film of cubic CoSi(100) on ferroelectric orthorhombic ZrO$_{2}$(110), lattice match 2; ML-r2SCAN+rVV10 (remark: this method failed a lab check); work of separation: 1.69 J/m²
Rb2ZnSnS4 in I-42m; ML-HSEsol; static permittivity: 7.6
ErSi/AlGaN$_{2}$(10$\bar{1}$0) metal-semiconductor junction; ML-r2SCAN with HSE06 band edges (remark: this method failed a lab check; 4f levels left out); electron barrier: 1.74 eV
(1 0 $\bar{1}$)-oriented ThMg$_{21}$Mo$_{7}$HN$_{29}$ surface in P1; ML-DFT (r2SCAN); surface energy: 1.23 J/m²
Sc$_{15}$Se$_{85}$ glass; ML-r2SCAN+rVV10 (remark: a learned potential made the glass); density: 4.22 g/cm³
YMn2SiP in Cmcm, orthorhombic, neutral yttrium vacancy defect (Vac_Y), Y-rich growth conditions; ML-DFT (r2SCAN); defect formation energy: 4.43 eV
La$_{3}$Co$_{2}$Ni$_{4}$ in P4/m; ML-DFT (r2SCAN); predicted band gap: 0.00 eV
Cs$_{2}$PdBrF$_{3}$ in Amm2; ML-hybrid DFT (HSE06); predicted band gap: 3.36 eV
Li$_{8}$La$_{2}$Pd$_{2}$RhAu$_{8}$ in P2; ML-DFT (r2SCAN); resistivity at 300 K: 28.5 μΩ cm
Al$_{5}$As$_{3}$S$_{3}$ in P2$_{1}$; ML-r2SCAN and r2SCAN+rVV10; static permittivity: 8.7
(ZrO$_{2}$)$_{0.479}$(TeO$_{2}$)$_{0.479}$(La$_{2}$O$_{3}$)$_{0.042}$ glass; ML-r2SCAN+rVV10 (remark: a learned potential made the glass); density: 5.37 g/cm³
LiNi$_{2}$Te$_{4}$ in R$\bar{3}$m; ML-r2SCAN+rVV10; shear modulus: 21.5 GPa